Within ML-HSEsol, CaMg7Ra8Cd16Se32 (No. 111) is found to have an estimated band gap of 2.21 eV.
the RbPd2O3(11-20) surface (No. 166) (from the bulk band edges) was studied in ML-r2SCAN, where its ionization energy equals 4.27 eV.
Within ML-r2SCAN, DyLa5 (No. 65) is found to have a shear modulus of 16.1 GPa.
PtZn on ZnS(001) was studied in ML-r2SCAN, where its interface energy equals 1.20 J/m².
The Te_Pt + Pt_Te antisite pair in PtInTe (No. 166) (charge: 0) was studied in ML-r2SCAN, where its energy to exchange two nearby atoms equals 2.25 eV.
Within ML-r²SCAN+rVV10, amorphous Hf31.3Ba3.1O65.6 (remark: a learned potential made the glass) is found to have a formation energy of -3.71 eV/atom.
Pd3B on BeTe(001) was studied in ML-r²SCAN with HSE06 band edges (remark: this method failed a lab check), where its electron barrier equals 1.86 eV.
MnTi2N3 (No. 164) was studied in ML-r²SCAN, quasi-harmonic to first order, where its mean linear thermal expansion at 300 K by r2SCAN equals 9.6 10⁻⁶/K.
Within ML-r²SCAN+rVV10, a K(110) coating on PdCoO2(01−12) (remark: this method failed a lab check) is found to have a work of separation of 1.48 J/m².
Hf4MnPd3 (No. 123) was studied in ML-r²SCAN, quasi-harmonic to first order, where its mean linear thermal expansion at 300 K by r2SCAN equals 9.7 10⁻⁶/K.
a Cu3Au(111) coating on baddeleyite-structured ZrO2(111) was studied in ML-r²SCAN+rVV10 with HSE06 band edges, where its electron barrier equals 1.46 eV.
the NaLaSiS4(0 0 1) surface (No. 4) (from the bulk band edges) was studied in ML-HSE06, where its ionization energy equals 5.54 eV.
Within ML-r²SCAN+rVV10, RbPbInTe3 (No. 63) is found to have a shear modulus of 11.4 GPa.
the KNbO3/BaSnO3 heterojunction grown on NdAlO3(001) was studied in an ML model of a dielectric-dependent hybrid with spin–orbit coupling (remark: this method failed a lab check), where its electron barrier from the first layer into the second equals 0.54 eV.
Within ML-r2SCAN, ScTiB6 (No. 225) is found to have an estimated band gap of 0.00 eV.
Within ML-HSE06, N substituting for O (N_O) in La3BiO6 (No. 6) (remark: further charges may be stable) is found to have a transition level above valence band (+1/0) of 1.01 eV.
Co4Ni8Sn12Te3Se8 (P-42m) was studied in ML-r2SCAN, where its shear modulus equals 44.7 GPa.
Within ML-HSE06 with spin–orbit coupling, Al0.625Ga0.375As0.6875P0.3125/GaAs on GaAs(001) (remark: this method failed a lab check) is found to have a hole barrier from the first layer into the second of -0.46 eV.
a VNi2Ga/InAlP2(001) Schottky contact was studied in ML-r2SCAN, where its interface energy equals 0.24 J/m².
Within ML-r²SCAN+rVV10 with HSE06 band edges, Ga(010) on MgWO4(−111) (wolframite structure) is found to have an electron barrier of 0.65 eV.
Within ML-r²SCAN+rVV10, two-layer LuSbSe4 (remark: this method failed a lab check) is found to have a work of separation of 0.286 J/m².
Within ML-HSE06 on a learned potential's paths, Sc interstitial migration in SrSc2TiS6 (No. 164) (ion charge: 2, path: the easiest) is found to have a migration barrier of 1.56 eV.
Within ML-r²SCAN+rVV10 with HSE06 band edges, monolayer phosphorene on a CuZn(110) electrode (remark: this method failed a lab check) is found to have an electron barrier of 0.46 eV.
BP7O10N6 (No. 1) was studied in ML-r2SCAN, where its estimated band gap equals 6.08 eV.
Within ML-r²SCAN+rVV10, amorphous GeAsTe (atomic ratio Ge:As:Te = 12:48:40) (remark: a learned potential made the glass) is found to have a formation energy of 0.10 eV/atom.
Within ML-r2SCAN, Ru3Pt on amorphous ZrO2 with 7 O/nm² between them (remark: a learned potential made the glass) is found to have a unrelaxed work of separation of 2.01 J/m².
Within ML-r2SCAN, a neutral missing Ca atom (v_Ca) in Ca2Zn6Hf3 (No. 189) (Ca-rich) is found to have a defect formation energy of 2.41 eV.
the SrNb2Mo4P2(1 1 1) surface (No. 6) was studied in ML-r2SCAN, where its work function equals 3.54 eV.
SrIF (F-43m) was studied in ML-HSE06, where its estimated band gap equals 5.16 eV.
MnNb2VMo4W8 (No. 115) was studied in ML-r2SCAN, where its plasma frequency equals 5.15 eV.
Within ML-r²SCAN+rVV10, P4/nmm LaOBr(001) on R-3c Al6Ge5(11-20) (remark: this method failed a lab check) is found to have a work of separation of 0.22 J/m².
the In2GeTe(1 1 0) surface (No. 122) was studied in ML-r2SCAN, where its ionization energy equals 4.82 eV.